| formula | functional | remark | result |
|---|---|---|---|
| GaAs/GaP$_{1-x}$Sb$_{x}$ (x = 0.625) heterostructure on a (001) Al$_{0.9375}$Ga$_{0.0625}$As substrate | ML-HSE06 with spin–orbit coupling | this method failed a lab check | ΔE$_{v}$ (GaAs relative to GaP$_{0.375}$Sb$_{0.625}$) -0.6 eV |
| Ge/In$_{x}$Ga$_{1-x}$As (x = 0.375) heterostructure on a (001) GaAs substrate | ML-HSE06 with spin–orbit coupling | this method failed a lab check | ΔE$_{v}$ (Ge relative to In$_{0.375}$Ga$_{0.625}$As) 0.4 eV |